Learned estimates of DFT results for known or invented materials (not first-principles results)

With ML-r2SCAN+rVV10 with HSE06 band edges, we obtain for monolayer antimonene on Cu(111) (remark: this method failed a lab check) an n-type Schottky barrier of 0.69 eV.
Calculations on a Lu5Si3 contact on 3C-SiC(110) with ML-r2SCAN with HSE06 band edges (remark: this method failed a lab check) yield an n-type Schottky barrier of 0.55 eV.
With ML-r²SCAN, we obtain for orthorhombic La6Co2Zn in Immm, orthorhombic a compression modulus of 36.0 GPa.
Calculations on interstitial calcium diffusion in tetragonal Ca2Sr2Bi2O in I4/mmm, tetragonal (ion charge: 2, path: the easiest) with ML-r2SCAN+rVV10 on a learned potential's paths yield an activation energy for migration of 0.92 eV.
With ML-r2SCAN+rVV10, we obtain for trigonal MoCuGeP3 in P3m1, trigonal a compression modulus of 121 GPa.
With ML-r2SCAN+U, we obtain for rhombohedral manganese orthotellurate (Mn3TeO6) in R3, rhombohedral (remark: without LO-TO splitting) a maximum zone-center phonon frequency (no LO-TO splitting) of 666 1/cm.
Calculations on tetragonal LaMgSb2 in P4/nmm, tetragonal with ML-r²SCAN yield a heat of formation of -0.94 eV per atom.
Calculations on monoclinic LiNb2B6 in P21, monoclinic with ML-r²SCAN yield a r2SCAN plasma frequency of 4.11 eV.
Calculations on tetragonal La12Ir6In in P4/nmm, tetragonal with ML-r²SCAN yield a heat of formation of -0.68 eV per atom.
Calculations on bilayer TaPd2Se2 with ML-r2SCAN+rVV10 (remark: this method failed a lab check) yield an interfacial work of separation of 0.383 J m-2.
Calculations on a film of tetragonal Ba2Nb5O9(001) on hexagonal Co(0001), coincidence cell 2 with ML-r2SCAN+rVV10 (remark: this method failed a lab check) yield a separation work of 1.84 J m-2.
With ML-r²SCAN, we obtain for a (310) slab of cubic Ag3Hf in Pm-3m, cubic a WF of 4.15 eV.
With ML-r2SCAN+rVV10, we obtain for a neutral vacancy on the selenium sublattice in tetragonal La4CdSe3 in I4/mmm, tetragonal (Se-rich) a defect formation enthalpy ΔHf of 5.17 eV.
Calculations on a fluorine-on-oxygen substitution in orthorhombic lithium metasilicate (Li2SiO3) in Cmc21, orthorhombic with ML-HSE (remark: further charges may be stable) yield an acceptor ionization energy (0/-1) of 5.76 eV.
With ML-r²SCAN, we obtain for a Zr2Rh contact on ZnSe(110) a γ_int of -0.18 J m-2.
Calculations on a vacancy on the arsenic sublattice in monoclinic ordered BaSn0.5Si0.5As2 in C2/c, monoclinic with ML-r2SCAN with HSE06 band edges (remark: further charges may be stable) yield a (+1/0) thermodynamic transition level above the valence band edge of 0.70 eV.
Calculations on monolayer PtTe2 on Cd(10-10) with ML-r2SCAN+rVV10 yield an energy per unit area to separate the interface into unrelaxed slabs of 0.52 J m-2.
Calculations on a film of cubic MgS(100) on cubic Mg2Ge(110) with ML-r2SCAN+rVV10 with HSE06 band edges yield a valence band offset (film relative to the substrate) of -2.67 eV.
With ML-r²SCAN, we obtain for cubic Mg2Ag4O3 in Fm-3m, cubic a heat of formation of -1.26 eV per atom.
Calculations on a lithium interstitial in trigonal Mg3Al8Si3P14 in P-3c1, trigonal with ML-HSE (remark: further charges may be stable) yield a (+1/0) thermodynamic transition level above the valence band edge of 1.76 eV.
Calculations on a film of trigonal Pr2O2Se(0001) on orthorhombic Ta3N5(110) with ML-r2SCAN+rVV10 with HSE06 band edges (remark: 4f levels left out) yield a valence band offset (film relative to the substrate) of 0.17 eV.
Calculations on a Pd3B contact on AlGaN2(0001) with ML-r²SCAN yield a γ_int of 1.35 J m-2.
With ML-HSE, we obtain for full-Heusler Fe2HfSi an estimated VBM–CBM gap of 1.82 eV.
With ML-r²SCAN, we obtain for hexagonal Y3Mg3Pd2Ni in P-62m, hexagonal a heat of formation of -0.55 eV per atom.